Surrogate-model predictions

{"compound": "Pt (111) [Fm-3m] with a LaBi (100) [Fm-3m] overlayer", "method": "surrogate r2SCAN+rVV10", "work of separation [J/m²]": 2.72}
{"compound": "Ga (010)–lithium niobate-type LiTaO3 (11−20) interface", "method": "surrogate r2SCAN+rVV10", "remark": "this method failed a lab check: a work of adhesion's change between two substrates", "work of separation [J/m²]": 0.88}
{"compound": "GaP (110) [F-43m] with a NdHg (100) [Pm-3m] overlayer", "method": "surrogate r2SCAN+rVV10", "remark": "this method failed a lab check: work of separation", "work of separation [J/m²]": 2.2}
{"compound": "P63/mmc NiAs(10-11) on Cmcm HfTe5(021)", "method": "surrogate r2SCAN+rVV10", "work of separation [J/m²]": 0.96}
{"compound": "CaWO4 (001) [I41/a] with a ZrSi2 (001) [Cmcm] overlayer", "method": "surrogate r2SCAN+rVV10", "remark": "this method failed a lab check: work of separation", "work of separation [J/m²]": 0.84}
{"compound": "K (110)–rock salt-type ScN (001) interface", "method": "surrogate r2SCAN+rVV10", "remark": "this method failed its lab check", "work of separation [J/m²]": 0.44}
{"compound": "Pnma Cr3C(010) on P63/mmc Ru(0001)", "method": "surrogate r2SCAN+rVV10", "work of separation [J/m²]": 6.27}
{"compound": "AgLaOS (102) [P4/nmm] with a WN (10-10) [P-6m2] overlayer", "method": "surrogate r2SCAN+rVV10", "remark": "this method failed a lab check: work of separation", "work of separation [J/m²]": 1.12}
{"compound": "ZrTe2 (0001) [P-3m1] with a MgPd (111) [Pm-3m] overlayer", "method": "surrogate r2SCAN+rVV10", "work of separation [J/m²]": 1.17}
{"compound": "BaBiO3 (111) [C2/m] with a TaB2 (10-11) [P6/mmm] overlayer", "method": "surrogate r2SCAN+rVV10", "remark": "this method failed a lab check: work of separation", "work of separation [J/m²]": 2.83}
{"compound": "HfO2 (100) [P42/nmc] with a Ni3S2 (10-11) [R32] overlayer", "method": "surrogate r2SCAN+rVV10", "remark": "this method failed a lab check: work of separation", "work of separation [J/m²]": 0.78}
{"compound": "Ca3SiO (001) [Pnma] with a Co2B (101) [I4/mcm] overlayer", "method": "surrogate r2SCAN+rVV10", "remark": "this method failed a lab check: work of separation", "work of separation [J/m²]": 1.85}
{"compound": "YSi2 (001) [I41/amd] with a ZrB2 (11-20) [P6/mmm] overlayer", "method": "surrogate r2SCAN+rVV10", "work of separation [J/m²]": 2.74}
{"compound": "NiTiO3 (10-11) [R-3] with a Hf (10-10) [P63/mmc] overlayer", "method": "surrogate r2SCAN+rVV10", "remark": "this method failed a lab check: work of separation", "work of separation [J/m²]": 2.65}
{"compound": "TlF3 (101) [Pnma] with a La2O3 (0001) [P-3m1] overlayer", "method": "surrogate r2SCAN+rVV10", "work of separation [J/m²]": 2.01}
{"compound": "CaTi2O4 (001) [Cmcm] with a Hf3AlN (001) [Cmcm] overlayer", "method": "surrogate r2SCAN+rVV10", "work of separation [J/m²]": 2.41}
{"compound": "Ti3SiC2 (0001) [P63/mmc] with a Pm (0001) [P63/mmc] overlayer", "method": "surrogate r2SCAN+rVV10", "work of separation [J/m²]": 3.59}
{"compound": "P4/mmm MnAl(001) on P213 CoSi(100)", "method": "surrogate r2SCAN+rVV10", "work of separation [J/m²]": 3.9}
{"compound": "LaAlO3 (11-20) [R-3c] with a PrAlO3 (10-14) [R-3c] overlayer", "method": "surrogate r2SCAN+rVV10", "work of separation [J/m²]": 3.31}
{"compound": "Cd (0001)–rock salt-type HfN (001) interface", "method": "surrogate r2SCAN+rVV10", "remark": "this method has passed no lab check, and failed one on pairs that react", "work of separation [J/m²]": 1.62}
{"compound": "P-31m Ta2N(11-2-1) on P4/mmm CuAu(101)", "method": "surrogate r2SCAN+rVV10", "work of separation [J/m²]": 3.17}
{"compound": "TlAgTe (101) [Pnma] with a CuAu3 (111) [Pm-3m] overlayer", "method": "surrogate r2SCAN+rVV10", "remark": "this method failed a lab check: work of separation", "work of separation [J/m²]": 1.12}
{"compound": "P63/mmc Re(0001) on Fm-3m Co2MnAl(111)", "method": "surrogate r2SCAN+rVV10", "work of separation [J/m²]": 4.99}
{"compound": "P63/mmc MoS2(0001) on I-4 InPS4(100)", "method": "surrogate r2SCAN+rVV10", "work of separation [J/m²]": 0.19}